Predictions of a model fitted to DFT:

When hexagonal Hf2BePMn (P-6m2, #187) is calculated with ML-r2SCAN+rVV10, quasi-harmonic to first order, the mean linear thermal expansion coefficient at 300 K from r2SCAN is 8.1 ×10⁻⁶ K⁻¹.